Estimates for ideal, clean interfaces

crystal	functional	W<sub>sep</sub> [J/m²]
AlP(110) (F-43m)/LaNbO<sub>4</sub>(010) (C2/c) interface	ML-estimated r²SCAN+rVV10	0.97
ScAlN<sub>2</sub>(010) (Pmc2<sub>1</sub>) [wurtzite (10-10)]/RbBr(100) (Fm-3m) interface	ML-estimated r²SCAN+rVV10	0.94
Fd-3m Bi2Ir2O7(111) on Fd-3m LiZn(111)	ML-estimated r²SCAN+rVV10	2.39
R-3m CdCl2(0001) on I-42d AgGaS2(101)	ML-estimated r²SCAN+rVV10	0.22